# Approximate values from a learned model for materials that may not exist

At the ML-r2SCAN level, NbAu2 on Si(110) shows an interface energy of 0.87 J/m².
According to ML-r2SCAN, Si(001) with a NiP3 overlayer, with O segregation has an interface energy of -0.17 J/m².
According to ML-r2SCAN, InAlP2(001) with a ScAu overlayer has an interface energy of -0.24 J/m².
At the ML-r2SCAN level, Re on Cd2SeTe(110) shows an interface energy of 1.61 J/m².
At the ML-r2SCAN level, c-BN(110) with an YNi3 overlayer shows an interface energy of 3.18 J/m².
At the ML-r2SCAN level, YIn on diamond(001) shows an interface energy of 3.08 J/m².
At the ML-r2SCAN level, AlGaN2(10-10) with a Nb3Sn overlayer shows an interface energy of 1.26 J/m².
According to ML-r2SCAN, BAs(110) with a HfRh overlayer has an interface energy of 0.53 J/m².
According to ML-r2SCAN, ScPd on In2AsP(001) has an interface energy of -0.22 J/m².
At the ML-r2SCAN level, GaN(0001) with a TiZn3 overlayer shows an interface energy of 0.30 J/m².
At the ML-r2SCAN level, AlP(110) with an YS overlayer shows an interface energy of 0.49 J/m².
According to ML-r2SCAN, Be4B on Cd2SeTe(110) has an interface energy of 1.19 J/m².
According to ML-r2SCAN, Ge(111) with a Ru2B3 overlayer has an interface energy of 1.17 J/m².
According to ML-r2SCAN, diamond(111) with a ScP overlayer has an interface energy of 3.29 J/m².
According to ML-r2SCAN, AlGaN2(0001) with a ScGa2 overlayer has an interface energy of 0.58 J/m².
At the ML-r2SCAN level, Pt2Ge on ZnSe(001) shows an interface energy of 0.95 J/m².